N7H4Cl4FGaO (space group P21/m)
functional: ML-r2SCAN+rVV10
hole effective mass m_h*: 9 m₀

lead hafnium oxide PbHf2O5 (space group Cmmm)
functional: ML-DFT (r2SCAN)
hole effective mass m_h*: 0.9 m₀

GdYGeI2 (space group P63/mmc)
functional: ML-r2SCAN+rVV10
hole effective mass m_h*: 1.0 m₀

CaYAlHfO6 (space group P-1)
functional: ML-DFT (r2SCAN)
hole effective mass m_h*: 2.8 m₀

Ti3SBr7 (space group P-1)
functional: ML-r2SCAN+U+rVV10
hole effective mass m_h*: 6 m₀

Na3GaNiH22N10 (space group P21/c)
functional: ML-r2SCAN+rVV10
hole effective mass m_h*: 13 m₀

FeIrSbO6 (space group P42nm)
functional: ML-r2SCAN+U
hole effective mass m_h*: 2.9 m₀

cesium barium beryllium fluoride Cs4BaBeF8 (space group Cmm2)
functional: ML-DFT (r2SCAN)
hole effective mass m_h*: 9 m₀

strontium platinum fluoride SrPtF6 (space group R-3m)
functional: ML-DFT (r2SCAN)
hole effective mass m_h*: 5 m₀

Mn3Si3P5H15O14 (space group Pnma)
functional: ML-r2SCAN+rVV10
hole effective mass m_h*: 19 m₀

RaMgSnPbO4 (space group P-1)
functional: ML-DFT (r2SCAN)
hole effective mass m_h*: 1.3 m₀

Mn6TiO12 (space group P-1)
functional: ML-r2SCAN+U
hole effective mass m_h*: 3.1 m₀

SrCa(PO4)F2 (space group P21/c)
functional: ML-r2SCAN+U
hole effective mass m_h*: 14 m₀

Pb2VO2(SeO3)2Cl (space group P21)
functional: ML-DFT (r2SCAN)
hole effective mass m_h*: 4 m₀

Ca5Se6O4 (space group P21/c)
functional: ML-DFT (r2SCAN)
hole effective mass m_h*: 1.2 m₀

Ba3(P2S6)S (space group C2)
functional: ML-r2SCAN+rVV10
hole effective mass m_h*: 2.0 m₀

Ba5V3Ni4F24 (space group P-1)
functional: ML-r2SCAN+U+rVV10
hole effective mass m_h*: 35 m₀

Ba3O2S (space group P-3m1)
functional: ML-DFT (r2SCAN)
hole effective mass m_h*: 1.3 m₀

lithium tantalum oxide Li5TaO6 (space group C2/m)
functional: ML-DFT (r2SCAN)
hole effective mass m_h*: 2.4 m₀

potassium lithium tin selenide KLiSnSe2 (space group C2/m)
functional: ML-r2SCAN+rVV10
hole effective mass m_h*: 1.5 m₀

Cs2YCeS4 (space group P-3m1)
functional: ML-r2SCAN+rVV10
hole effective mass m_h*: 39 m₀

NbCu3Po4 (space group P-43m)
functional: ML-r2SCAN+rVV10
hole effective mass m_h*: 0.4 m₀

BPO3 (space group P21/c)
functional: ML-r2SCAN+rVV10
hole effective mass m_h*: 2.7 m₀

Pb2CrO4(SeO3) (space group P21/c)
functional: ML-DFT (r2SCAN)
hole effective mass m_h*: 4 m₀

lead titanium oxide PbTi3O8 (space group P3221)
functional: ML-r2SCAN, averaged at 300 K, over all directions
direction-averaged hole mass: 5 m₀

Sr3SnH2 (space group Cmcm)
functional: ML-r2SCAN+rVV10
hole effective mass m_h*: 0.6 m₀

lead samarium zirconium oxide PbSm2ZrO7 (space group P-4m2)
functional: ML-DFT (r2SCAN)
hole effective mass m_h*: 2.0 m₀

lithium vanadium oxide Li7V5O12 (space group P321)
functional: ML-r2SCAN+U
hole effective mass m_h*: 6 m₀

HfIBr2 (space group Pmmn)
functional: ML-r2SCAN+rVV10
hole effective mass m_h*: 1.6 m₀

Tl2BaTe2 (space group P4/nmm)
functional: ML-HSE06 with spin-orbit coupling where it matters, averaged at 300 K, over all directions
average effective mass of holes with the HSE06 hybrid functional: 0.3 m₀

rubidium sodium thorium telluride Rb3NaTh2Te6 (space group C2/m)
functional: ML-r2SCAN+rVV10
hole effective mass m_h*: 1.6 m₀

barium tin vanadium oxide BaSnV2O8 (space group C2/m)
functional: ML-DFT (r2SCAN)
hole effective mass m_h*: 2.6 m₀